Estimates, from a fitted model

# ML-estimated forbidden gap [eV]; ML-estimated heat of formation [eV/atom]; ML-estimated Young's modulus [GPa]; ML-estimated θ_D [K]
Cs2Zn3Si2Se8 3.19 -0.99 32.4 180
InP0.99N0.01 1.27 -0.34 85 300
MnH8S0.9N0.1O8 4.83 -1.31 35.2 380
Cs0.99K0.01CdCl3 4.92 -1.81 39.8 210
CsTi0.2W1.8O6 3.28 -2.34 99 290
Zn5PAuSeS8 2.29 -0.68 64 270
Na0.05K2.95NdAs2S8 2.30 -1.06 24.7 200
K0.91Rb0.09SnBr3 2.66 -1.31 18.5 140